Approximate values from a learned model (not first-principles results).

According to ML-r²SCAN, KTa5Te2S12 (space group P21) has an effective mass of a hole (m*_h) of 2.5 m0.